Estimates, from a fitted model

Panel (b): Sm2Al9Ru5, room-temperature ML-estimated electrical resistivity 48.7 μΩ cm.